Estimates for ideal, clean interfaces

## P63/mmc Re(10-10) on Pnma Ni2Si(101)
ML-estimated r²SCAN+rVV10 results
work of separation: 4.82 J/m2

## cubic LaH2(111) on top of tetragonal Sr4P2O(110)
ML-estimated r²SCAN+rVV10 results
remark: this method failed a lab check: work of separation
work of separation: 0.43 J/m2

## cubic LiCl(100) on top of cubic Cs2TeBr6(100)
ML-estimated r²SCAN+rVV10 results
work of separation: 0.16 J/m2

## hexagonal Co(10-11) on top of tetragonal TiSb2(112)
ML-estimated r²SCAN+rVV10 results
work of separation: 3.04 J/m2